Estimates for ideal, clean interfaces

Formula  Functional  Remark  Ideal work of separation [J/m²]
Fm-3m Ni(100) on P-6m2 ZrTe(11-20)  estimated r2SCAN+rVV10  -  2.88
Fm-3m Pb(100) on Fm-3m Au(100)  estimated r2SCAN+rVV10  -  1.81
cubic SmRh(100)/tetragonal In(101) interface  estimated r2SCAN+rVV10  -  2.91
hexagonal LiPd(10-10)/orthorhombic InPO4(001) interface  estimated r2SCAN+rVV10  this method failed a lab check: work of separation  1.81
hexagonal WB2(10-12)/tetragonal TiAlN2(110) [rock salt (100)] interface  estimated r2SCAN+rVV10  -  2.63
rhombohedral PtCoO2(0001)/orthorhombic TaB(010) interface  estimated r2SCAN+rVV10  -  6.95
monoclinic InNbO4(110)/orthorhombic FeAs2(010) interface  estimated r2SCAN+rVV10  -  1.08
Pd(001) on Sc2O3(110) (bixbyite structure)  estimated r2SCAN+rVV10  this method failed a lab check: a work of adhesion's change between two substrates  1.34
CaO(110) with a TiAl(101) overlayer  estimated r2SCAN+rVV10  this method failed a lab check: a work of adhesion's change between two substrates  2.26
cubic YbIn(110)/tetragonal CuGaS2(101) interface  estimated r2SCAN+rVV10  this method failed a lab check: work of separation  1.61
cubic InSb(100)/cubic NaBr(100) interface  estimated r2SCAN+rVV10  -  0.21
P-6m2 MoC(11-20) on Pm-3m Ni3Ge(111)  estimated r2SCAN+rVV10  -  3.97
tetragonal CoGa3(111)/cubic TmTl(111) interface  estimated r2SCAN+rVV10  -  2.46
Pm-3m Ti3InN(100) on Fm-3m BaSe(100)  estimated r2SCAN+rVV10  this method failed a lab check: work of separation  0.83
Cr(110) on Ti-ended Ti2GaC(0001) (211 MAX structure)  estimated r2SCAN+rVV10  this method has passed no lab check, and failed one on pairs that react  4.42
orthorhombic NiGe(101)/trigonal La2O3(0001) interface  estimated r2SCAN+rVV10  this method failed a lab check: work of separation  1.05